ML-r2SCAN+rVV10 predicts that RbYS2 (R-3m) has a vibrational free energy (200 K) of 7.0 meV/atom.

ML-DFT-r2SCAN gives K2Fe2(TeO3)3F2 (Cm) a vibrational free energy (200 K) of 40.7 meV/atom.

ML-DFT-r2SCAN gives Sr2InGaF10 (I4/m) a vibrational free energy (200 K) of 32.4 meV/atom.

ML-DFT-r2SCAN predicts that Hf3SiC2 (P63/mmc) has a vibrational free energy (200 K) of 41.1 meV/atom.

ML-r2SCAN+U predicts that BiHfO(PO4) (P-1) has a vibrational free energy (200 K) of 60.5 meV/atom.

ML-DFT-r2SCAN gives Rb2Zn9Sn2Ge2P12 (P63/mmc) a vibrational free energy (200 K) of 13.8 meV/atom.

ML-DFT-r2SCAN predicts that Mg3Sc5GeRh (P4/nmm) has a vibrational free energy (200 K) of 13.4 meV/atom.

ML-r2SCAN+U gives MgMn(SeO4)2 (I-4m2) a vibrational free energy (200 K) of 59.5 meV/atom.

ML-DFT-r2SCAN gives Sr2NdNbSe6 (P21/c) a vibrational free energy (200 K) of -10.1 meV/atom.

ML-DFT-r2SCAN predicts that neodymium tantalate (P21/c) has a vibrational free energy (200 K) of 51.1 meV/atom.

ML-DFT-r2SCAN predicts that BaZn2(AsO4)2 (R-3) has a vibrational free energy (200 K) of 53.3 meV/atom.

ML-DFT-r2SCAN predicts that La3Ir2Al2N3 (I4/mmm) has a vibrational free energy (200 K) of 23.5 meV/atom.